Task: estimate the ML-r²SCAN+rVV10 result for the orthorhombic BiF3(010)/SrAl2Se4(100) (P4/nbm) interface (remark: this method failed a lab check).
Answer: interfacial work of separation 0.56 J m-2

Task: estimate the ML-r²SCAN+rVV10 result for the cubic La2Hf2O7(110)/rhombohedral MgCO3(10-14) interface (remark: this method failed a lab check).
Answer: interfacial work of separation 0.68 J m-2